Values estimated by a neural network

Task: estimate the ML-r2SCAN result for rhombohedral Nb2Ru3Te2 [R3m].
Answer: electron band mass 0.43 m₀

Task: estimate the ML-r²SCAN+U result for tetragonal TmSeO4 [I4_122].
Answer: electron band mass 1.99 m₀

Q: What does ML-r2SCAN give for V2W3O14 [Cm]?
A: The electron band mass is 1.37 m₀.

Q: What does ML-r²SCAN+rVV10 give for triclinic Si14H13GeO6Zn [P-1]?
A: The electron band mass is 1.67 m₀.

Q: What does ML-r²SCAN+rVV10 give for In4TeSe3 [R3m]?
A: The electron band mass is 0.138 m₀.

Task: estimate the ML-r²SCAN+rVV10 result for monoclinic KLuGeS3 [P2_1/m].
Answer: electron band mass 0.47 m₀

Task: estimate the ML-r²SCAN+rVV10 result for monoclinic P20H14N2O2 [P2_1/c].
Answer: electron band mass 2.48 m₀

Task: estimate the ML-r²SCAN+rVV10 result for monoclinic Rb2La2PaS6 [C2/m].
Answer: electron band mass 2.36 m₀